Calculated results with some random noise added

| Compound | Case | Method | Remark | +2/0 thermodynamic level (from VBM) [eV] |
|---|---|---|---|---|
| monoclinic HfO2 | complex of a single N interstitial and one Ta atom in place of a host Hf atom at nearest-neighbour separation | approximate HSE06 | Ta_Hf–N_i can rearrange into a lower defect | 2.12 |